BaMo2TcO9 (P3m1) was studied in ML-r2SCAN+U, where its stiffness matrix element C$_{13}$ equals 31 GPa. Within ML-r2SCAN meta-GGA, CsKPdF$_4$ (#123) is found to have a stiffness matrix element C$_{13}$ of 19 GPa. Sr$_3$AgPtN$_6$ (#167) was studied in ML-r2SCAN meta-GGA, where its stiffness matrix element C$_{13}$ equals 46 GPa. Ni2FeSn3(PO4)6 (R3) was studied in ML-r2SCAN+U, where its stiffness matrix element C$_{13}$ equals 93 GPa. Within ML-r2SCAN meta-GGA, Mg4PdCu2 (R-3m) is found to have a stiffness matrix element C$_{13}$ of 41 GPa. Within ML-r2SCAN meta-GGA, MgPdGa$_2$ (#4) is found to have a stiffness matrix element C$_{13}$ of 68 GPa. N6Ga2B (P-62m) was studied in ML-r2SCAN meta-GGA, where its stiffness matrix element C$_{13}$ equals 48 GPa. Within ML-r2SCAN meta-GGA, Sr$_2$CaB$_6$O$_{12}$ (#167) is found to have a stiffness matrix element C$_{13}$ of 33 GPa. Nd2Zr3CuIrO8 (Cm) was studied in ML-r2SCAN meta-GGA, where its stiffness matrix element C$_{13}$ equals 117 GPa. Within ML-r2SCAN+rVV10, Se$_2$H$_8$Br$_3$NaTiO (#2) is found to have a stiffness matrix element C$_{13}$ of 8 GPa. Co$_5$SiP$_2$ (#119) was studied in ML-r2SCAN+rVV10, where its stiffness matrix element C$_{13}$ equals 159 GPa. MnGaSbO$_6$ (#102) was studied in ML-r2SCAN+U, where its stiffness matrix element C$_{13}$ equals 152 GPa.